Estimated by a model fitted to DFT

Crystal, Functional, Ideal work of separation (W_sep) [J/m²]
RbO(001) with a CrN(100) overlayer, ML-predicted r2SCAN+rVV10, 0.54